Machine-learning estimates, not calculations

According to ML-predicted HSE06, a nearest-neighbor pair of Y in place of one Ga atom and substitutional S on the As sublattice in zinc-blende GaAs (space group F-43m) has a binding energy (attraction positive) for S_As(+1) + Y_Ga(0) → S_As–Y_Ga(+1) of 0.33 eV.
At the surrogate HSE06 level, the Nb_Zn-Se_O complex in wurtzite ZnO shows a binding energy in the neutral charge state of 0.13 eV.